These notes report only estimates from a machine-learned model of what the named methods would give, not calculations or measurements. Some random noise has been added.

Result for the La(111)/TaC(110) (rock salt structure) interface after the addition of F at a coverage of 0.57 ML (remark: this method has passed no lab check, and failed one on pairs that react), ML-estimated r2SCAN+rVV10 level, relaxed separation energy per unit area: 3.44 J/m2.
Turning to an interface holding S impurities at 1.1e15 cm⁻² between Ti(0001) and rutile-type ZnF2(100) (remark: not checked against measurements), the ML-estimated r2SCAN relaxed work of separation (cost per unit area of detaching the film, with the impurity on the more favourable face) amounts to about 0.5 J/m2.
Q: What is the ML-estimated HSE06 total vacancy-dopant binding energy for a vacant site bordered by two C and two Se in substitutional positions in germanium (remark: all defects neutral)? A: 5.3 eV.
According to ML-estimated r2SCAN, the dopant segregation energy (positive if the dopant prefers the semiconductor interior to every interface site) for the PtAl2 (relaxed from COD 9009032)/Ge(001) heterointerface hosting interstitial Cr (remark: an idealized interface) equals -3.3 eV.
Density functional theory with ML-estimated HSE06 puts the incremental interstitial binding energy for germanium containing a single vanadium interstitial attached to a complex of one vacancy and one Sb on adjoining lattice sites (remark: all defects neutral) at 3.3 eV.
Next is Ir(111) on CaSnO3(001) (orthorhombic perovskite structure) with H at a coverage of 2/3 ML trapped beneath the film (remark: this method failed a lab check: a work of adhesion's change between two substrates), where ML-estimated r2SCAN+rVV10 puts the relaxed work of separation at 0.8 J/m².
